Surrogate-model predictions

At the ML-estimated HSE06 level, a single Cr interstitial and the Cr_i defect side by side in monoclinic ZrO2 (remark: shallow levels aren't counted) shows a thermodynamic charge transition level (+3/+2) from the valence band of 2.47 eV. At the ML-HSE06 level, Y on the Ga site next to a Ga_i interstitial in wurtzite GaN (remark: shallow levels aren't counted) shows a ε(+3/+1) above the valence band maximum of 2.32 eV. According to estimated HSE06, a complex of niobium in place of one indium atom and phosphorus in place of one indium atom in bixbyite In2O3 (remark: shallow levels aren't counted) has a ε(+4/+2) above the valence band maximum of 1.93 eV. According to surrogate HSE06, the nearest-neighbour configuration of Be on the Ge sublattice and one Se atom in place of a host O atom in rutile GeO2 (P42/mnm) (remark: shallow levels aren't counted) has a ε(+5/+4) above the valence band maximum of 0.15 eV. At the ML-predicted HSE06 level, the Be_W-Mo_W complex in bulk 2H-WSe2 (remark: shallow levels aren't counted) shows a thermodynamic 0/-1 level above the valence band of 0.34 eV. At the estimated HSE06 level, the Ti_Hf-W_Hf pair in monoclinic HfO2 (remark: shallow levels aren't counted) shows a E(+1/0) − E_VBM of 3.45 eV. At the ML-predicted HSE06 level, the Ga-on-Zn substitution next to an interstitial C atom in wurtzite ZnO (P63mc) (remark: shallow levels aren't counted) shows a thermodynamic charge transition level (+2/+1) from the valence band of 1.14 eV. According to surrogate HSE06, B on Zn's site next to interstitial Be in zinc-blende ZnTe (remark: shallow levels aren't counted) has a transition level for +1/-1 relative to the VBM of 2.04 eV. According to ML-predicted HSE06, the In_Ga-Cl_i pair in β-Ga2O3 (remark: shallow levels aren't counted) has a 0/-1 level relative to the VBM of 3.5 eV. At the surrogate HSE06 level, a Ge_Ga substitution paired with a copper atom at an interstitial site in zinc-blende GaAs (F-43m) (remark: shallow levels aren't counted) shows a location of ε(+2/0) above the valence band edge of 0.94 eV. At the ML-predicted HSE06 level, the nearest-neighbour pair of the Cu interstitial and O substituting for Si in diamond cubic Si (Fd-3m) (remark: shallow levels aren't counted) shows a thermodynamic charge transition level (+1/0) from the valence band of 0.58 eV. At the ML-HSE06 level, the O interstitial adjacent to an extra Be atom between lattice sites in α-quartz SiO2 (remark: shallow levels aren't counted) shows a position of the +2/+1 level above the VBM of 1.14 eV.